Surrogate-model predictions

formula; space group; system; functional; result
baddeleyite-type HfO2; -; P replacing a Hf atom paired with a Mn atom at an interstitial site; ML-estimated HSE06; pair binding energy (P_Hf(-1) + Mn_i(-1) → P_Hf–Mn_i(-2)) 1.54 eV
3C-SiC; -; Pd on Si's site next to interstitial Li; estimated HSE06; neutral binding energy 2.17 eV
crystalline InGaZnO4, with Ga and Zn ordered in rows; -; Ta_Zn substitutional defect with the O vacancy as its nearest neighbour; estimated HSE06; binding energy (positive if they attract) (Fermi level at the conduction band's bottom) 0.21 eV
θ-Al2O3; -; Fe_i defect next to interstitial Ni; surrogate HSE06; binding energy of the complex formed via Fe_i(0) + Ni_i(0) → Fe_i–Ni_i(0) 0.52 eV
diamond cubic Si; Fd-3m; substitutional In on the Si sublattice paired with Pd at a Si site; ML-predicted HSE06; binding energy of the pair in charge state 0 0.99 eV
α-quartz SiO2; P3221; P on Si's site next to interstitial K; estimated HSE06; binding energy of the complex formed via P_Si(-1) + K_i(-1) → P_Si–K_i(-2) 0.51 eV
β-Ga2O3; -; As on O's site next to Fe on Ga's site; ML-HSE06; binding energy (attraction positive) for As_O(-1) + Fe_Ga(0) → As_O–Fe_Ga(-1) 0.18 eV
monoclinic ZrO2; -; Na on Zr's site next to Sr on Zr's site; ML-HSE06; binding energy (positive if they attract) (between neutral defects) 1.85 eV